Machine-learning estimates, not calculations

With estimated HSE06, we obtain for the 1NN complex of a single Zn atom replacing Si with the P_C substitutional defect in 4H-SiC a binding energy for all-neutral constituents of 3.64 eV.
With ML-HSE06, we obtain for Br on O's site next to interstitial K in low quartz (SiO2) a fixed-charge binding energy for Br_O(-1) + K_i(+1) → Br_O–K_i(0) of 1.86 eV.
Calculations on C replacing an O atom next to a vacant In site in cubic In2O3 with estimated HSE06 yield a binding energy (positive if they attract) (between neutral defects) of 6.47 eV.
Calculations on a nearest-neighbor pair of a vacancy on the Si site and Na in place of one Si atom in beta-Si3N4 [P63/m] with estimated HSE06 yield a binding energy (positive if they attract) (between neutral defects) of 3.13 eV.
With estimated HSE06, we obtain for Ga on Si's site next to interstitial Cl in silicon a binding energy (positive if they attract) (Ga_Si(-1) + Cl_i(+1) → Ga_Si–Cl_i(0)) of 0.76 eV.
Calculations on substitutional Be on the Ga site directly beside Ag substituting for Ga in zinc-blende GaAs [F-43m] with ML-HSE06 yield a neutral-state association energy of 0.18 eV.
With ML-predicted HSE06, we obtain for a chlorine atom at an interstitial site beside arsenic at a nitrogen site in wurtzite AlN a binding energy for As_N(+1) + Cl_i(+1) → As_N–Cl_i(+2) of 0.22 eV.
With ML-HSE06, we obtain for the Sn_Al-Cu_i pair in corundum (Al2O3) a reaction energy gain for Sn_Al(-1) + Cu_i(+1) → Sn_Al–Cu_i(0) of 1.14 eV.
With ML-predicted HSE06, we obtain for Si on the Hf site paired with a W_Hf substitution in polar orthorhombic HfO2 a charge-conserving binding energy for Si_Hf(-1) + W_Hf(-1) → Si_Hf–W_Hf(-2) of 0.17 eV.
With ML-estimated HSE06, we obtain for Mn replacing a Ga atom next to Zn replacing a Ga atom in wurtzite GaN a binding energy, neutral complex from neutral partners of 1.19 eV.
Calculations on substitutional molybdenum on the gallium sublattice paired with sulfur replacing an oxygen atom in monoclinic Ga2O3 with estimated HSE06 yield a binding energy (positive if they attract) (Fermi level at mid-gap) of -0.03 eV.